Formula	Space group	Functional	Shear modulus [GPa]
AlBiO2	R-3m, No. 166	ML-r2SCAN	74
AsH34C18NO6	P-1	ML-r2SCAN+rVV10	5.7
Al2Fe4Y3	C2/m, No. 12	ML-r2SCAN	40.9
Cs3K3Zn4	C2/c	ML-r2SCAN+rVV10	3.72
Ag4Ga2La	Cmmm, No. 65	ML-r2SCAN	30.5
CuInNi3Sb2V2	Imm2, No. 44	ML-r2SCAN	63
AlLa5O13Si2	P21/m, No. 11	ML-r2SCAN	51
Ag19Ni8Pd2Sr6	F222, No. 22	ML-r2SCAN	30.8
Ca2ClSb	R-3m, No. 166	ML-r2SCAN+rVV10	19.4
Al4I16MnNi	P222, No. 16	ML-r2SCAN+U+rVV10	5.9
Cu6Si4W2S15	C2/c	ML-r2SCAN+rVV10	24.2
AlCr2Pt2Sc3Sn	I4/mmm, No. 139	ML-r2SCAN	52